At the ML-r²SCAN level, Ca3YReNiSn [P-6m2, No. 187] shows an estimated band-gap energy of 0.00 eV.
According to ML-r2SCAN+rVV10, NaSeH·H2O [C2/m, No. 12] has a mh* of 2.81 mₑ.
According to ML-HSE06 on a learned potential's paths, Hg migration by the vacancy mechanism in HgSe [P4/nmm] (charge: 2, path: the easiest) has an activation energy for migration of 0.46 eV.
According to ML-r²SCAN, Ba2SrF6 [Immm, No. 71] has a CBM effective mass of 0.56 mₑ.
At the ML-r²SCAN level, the (La_Sn + Sn_La) defect complex in La2Zn3Sn6 [Cmcm, No. 63] (charge: 0) shows an energy cost of swapping two nearby atoms of 1.77 eV.
According to ML-r2SCAN and r2SCAN+rVV10, KLiAsHPb9O15 [P-1, No. 2] has an ε(0) of 18.7.
According to ML-r2SCAN+rVV10, the half-Heusler ZrPdSn (3 1 0) surface has a specific surface energy of 2.05 J/m2.
At the ML-r2SCAN+rVV10 with HSE06 band edges level, a BiOCl(001) [P4/nmm]/AlInN2(010) [Pmc21] [wurtzite (10-10)] junction shows a hole barrier from BiOCl into AlInN2 of -2.34 eV.
At the ML-r2SCAN+rVV10 level, Zr2Co2SnTe [R3m, No. 160] (remark: without LO-TO splitting) shows a highest phonon wavenumber at q = 0 (without LO–TO splitting) of 257 cm^-1.
According to ML-r2SCAN+rVV10, Cs3Y2ScTe6 [C2/m, No. 12] has a mh* of 0.51 mₑ.
At the ML-r2SCAN+rVV10 level, K(110) bonded to LaGaO3(010) (remark: this method failed a lab check) shows a work of separation (WoS) of 1.58 J/m2.
According to ML-r²SCAN, RbTa(AsO4)2 [C2/m] has a modulus of rigidity (G) of 24.8 GPa.
At the ML-r²SCAN level, Ba2BSO4F3 [R-3, No. 148] shows an ε(0) of 9.4.
According to ML-r2SCAN+rVV10 with HSE06 band edges, Pnma Co2Si(101) on I-42d CdSnP2(110), fit 2 (remark: this method failed a lab check) has an electron Schottky barrier of 0.24 eV.
According to ML-r2SCAN+rVV10, Ti3As2H12C3N18O2 [P-1] has a mh* of 7.0 mₑ.
At the ML-r²SCAN level, K3Li4AgO24 [P63mc] shows a mh* of 8.5 mₑ.
At the ML-HSE06 with spin–orbit coupling level, Hg0.0625Zn0.9375Te/In0.5625Al0.25Ga0.1875As on InP(001) (remark: this method failed a lab check) shows an electron barrier from Hg0.0625Zn0.9375Te into In0.5625Al0.25Ga0.1875As of -1.09 eV.
At the ML-r2SCAN+rVV10 level, Ba4Li3Ga11P6Se14 [P42/mnm, No. 136] shows a formation energy of -1.08 eV/atom.
At the ML-r²SCAN level, Y4N2Bi [R-3m, No. 166] shows a formation energy of -1.27 eV/atom.
At the ML-r²SCAN level, the (010) surface of Li3NbO4 [Pmn21] shows an ionisation energy of 6.73 eV.
According to ML-r2SCAN+rVV10, Co(0001) bonded to RuO2(100) (remark: this method failed a lab check) has a work of separation (WoS) of 2.72 J/m2.
According to ML-HSE06, CaYb3O4 [R-3m] has an estimated band-gap energy of 0.14 eV.
According to ML-r²SCAN, glassy (HfO2)0.611(Y2O3)0.108(TiO2)0.192(Al2O3)0.09 (remark: a learned potential made the glass) has a static dielectric constant ε0 of 19.0.
At the ML-r2SCAN+rVV10 level, the ZrVGe2 (01-12) surface [P-3m1, No. 164] shows a work function Φ of 4.33 eV.
At the ML-r2SCAN+rVV10 level, W2B(101) [I4/mcm] on top of Bi2O2Se(103) [I4/mmm] (remark: this method failed a lab check) shows a work of interfacial separation of 2.53 J/m2.
At the ML-r²SCAN level, yttrium orthoniobate (YNbO4) [P2/c, No. 13] (at 300 K) shows an isotopically pure lattice thermal conductivity of 6.5 W/(m K).
According to an ML model of the study of adsorption in HSE06 (starting from r2SCAN+rVV10's structures), the (11-1) surface of ZrTi5N5 [C2/m] has a CO adsorption energy (HSE06) of -2.97 eV.
At the ML-r2SCAN+rVV10 level, glassy Zn89N3H8 (mass density 1.928 g cm⁻³) (remark: a learned potential made the glass) shows a ΔE_form of 0.09 eV/atom.
At the ML-r²SCAN level, AuAs2 [I4/mmm, No. 139] shows an unscreened plasma frequency of 8.12 eV.
According to ML-r²SCAN, Th3GeSi [Cmmm] has a bulk modulus K of 88 GPa.
At the ML-r²SCAN level, MgZn26S27 [F-43m, No. 216] shows a CBM effective mass of 0.209 mₑ.
At the ML-r²SCAN level, the (100) surface of HgIn2Te4 [I-4] shows a specific surface energy of 0.32 J/m2.